These calculated values have been blurred a little, so none is exact

formula  symmetry  system  theory  energy of the -1/-3 transition below the conduction band bottom [eV]
monoclinic HfO2  P21/c  complex of Ba in place of one Hf atom and a H_i interstitial  approximate HSE06  1.24